Predictions of a model fitted to DFT for real and hypothetical materials (not calculations).

When Cs3YTe3 (C2/m) is calculated with ML-r2SCAN meta-GGA, the effective hole mass is 3.7 m_e. We ran ML-r²SCAN+rVV10 on Cu8WMo3Te16 (P-4m2) and found that its effective hole mass is 0.79 m_e. When Na4Zn2Sn4Te9S3 (P3) is calculated with ML-r²SCAN+rVV10, the effective hole mass is 1.01 m_e. We ran ML-r²SCAN+rVV10 on Cs2Cd6S7 (P42nm) and found that its effective hole mass is 1.33 m_e. When KLi2CaF5 (Immm) is calculated with ML-r2SCAN meta-GGA, the effective hole mass is 5.1 m_e. We ran ML-r²SCAN+U on CaGd2O4 (Fd-3m) and found that its effective hole mass is 2.85 m_e. We ran ML-r²SCAN+rVV10 on RbCrGeSe3 (Cm) and found that its effective hole mass is 1.06 m_e. When Co2TeBr2 (I-4m2) is calculated with ML-r²SCAN+rVV10, the effective hole mass is 1.80 m_e. When Fr2RbGaF6 (Fm-3m) is calculated with ML-r2SCAN meta-GGA, the effective hole mass is 12.4 m_e. When LiCuMn2O4 (C2/m) is calculated with ML-r²SCAN+U, the effective hole mass is 2.46 m_e. When Cu2CaGeSe2O2 (Fmm2) is calculated with ML-r2SCAN meta-GGA, the effective hole mass is 0.91 m_e. When langasite-type Sr3Al3NbSi2O14 is calculated with ML-r2SCAN meta-GGA, the effective hole mass is 5.1 m_e. We ran ML-r²SCAN+rVV10 on La2ThHfO7 (Cmcm) and found that its effective hole mass is 2.11 m_e. We ran ML-r²SCAN+rVV10 on LaUO2I2 (P4mm) and found that its effective hole mass is 19.7 m_e. We ran ML-r2SCAN meta-GGA on TiSnF6 (C2/m) and found that its effective hole mass is 0.95 m_e. When Fr2BiCuCl6 (Fm-3m) is calculated with ML-r²SCAN+rVV10, the effective hole mass is 0.59 m_e. When K2SrPt2(CN)8 (P4/mmm) is calculated with ML-r2SCAN meta-GGA, the effective hole mass is 0.95 m_e. We ran ML-r²SCAN+rVV10 on CsKTlVSe4 (P1) and found that its effective hole mass is 2.17 m_e. We ran ML-r2SCAN meta-GGA on Ag3CuO2 (R-3m) and found that its effective hole mass is 1.16 m_e. We ran ML-r²SCAN+U on Pb2V5O12 (P2/c) and found that its effective hole mass is 10.4 m_e. When RbPdH4 (C2/c) is calculated with ML-r2SCAN meta-GGA, the effective hole mass is 0.90 m_e. When C17H17ClN2O3 (P-1) is calculated with ML-r²SCAN+rVV10, the effective hole mass is 11.0 m_e. We ran ML-r²SCAN+rVV10 on CsAuSe (Cmcm) and found that its effective hole mass is 0.88 m_e. We ran ML-r²SCAN+rVV10 on NaTl2YCl6 (P21/c) and found that its effective hole mass is 2.53 m_e. When Cs3RbMg6Si2P8 (P21212) is calculated with ML-r2SCAN meta-GGA, the effective hole mass is 1.61 m_e. When Al2Cd4Ru2CCl14 (I4mm) is calculated with ML-r²SCAN+rVV10, the effective hole mass is 9.7 m_e. When Y3Ga7GeAs8 (P-1) is calculated with ML-r²SCAN, averaged at 300 K, over all directions, the average effective mass of holes is 0.42 m_e. We ran ML-r2SCAN meta-GGA on Li2U3HfO12 (R-3m) and found that its effective hole mass is 2.58 m_e. When KNaPb4Br10 (P-1) is calculated with ML-r²SCAN+rVV10, the effective hole mass is 2.43 m_e. We ran ML-r²SCAN+U on CrV3O9 (C2/c) and found that its effective hole mass is 9.2 m_e. When (UO2)2(C2O4)(OH)2·2H2O (P-1) is calculated with ML-r²SCAN+rVV10, the effective hole mass is 4.9 m_e. When Na2HgTeCl2 (Cmc21) is calculated with ML-r²SCAN+rVV10, the effective hole mass is 2.05 m_e.